| compound | symmetry | case | functional | remark | result |
|---|---|---|---|---|---|
| intermetallic Hf$_2$Zn$_6$CrAg$_3$ | #160 | - | ML-r²SCAN | - | incompressibility 112 GPa |
| amorphous Ge79Te14Ta7 oxide | - | - | ML-r²SCAN+rVV10 | a learned potential made the glass | formation energy E$_f$ -1.74 eV atom⁻¹ |
| C32H28Br2CuN4 | P-1 | - | ML-r²SCAN+rVV10 | - | conduction-band effective mass 18.5 m0 |
| La$_2$MgS$_3$ (lanthanum magnesium sulfide) | #164 | neutral missing Mg atom, Mg-rich regime | ML-r²SCAN | - | defect formation energy 0.67 eV |
| Mn2Si | C2/m | (100) surface | ML-r²SCAN | - | surface formation energy 1.60 J/m2 |
| (001)-oriented intermetallic Ta$_3$Re$_2$In surface | #123 | - | ML-RPBE | - | ΔE$_{ads}$(OH) at the RPBE level -1.14 eV |
| KAuCl3F | P21 | - | ML-r²SCAN | - | high-frequency dielectric constant 3.07 |
| K$_2$PbHgF$_6$ (potassium lead mercury fluoride) | #225 | - | ML-r²SCAN | - | estimated E$_{gap}$ 2.52 eV |
| amorphous Ga23In16Se61 | - | - | ML-r²SCAN+rVV10 | a learned potential made the glass | material density 5.09 g/cm^3 |
| NaLi$_3$O$_2$ (sodium lithium oxide) | #206 | (111) slab, from the bulk band edges | ML-HSE | - | E$_{vac}$ − E$_{VBM}$ 4.36 eV |
| TlTi3(PO4)3 | Imma | - | ML-r²SCAN+U | - | elastic shear modulus 58 GPa |
| Hg$_9$O$_2$F$_{14}$ | #147 | - | ML-r²SCAN+rVV10 | - | m$_h$* 5.6 m0 |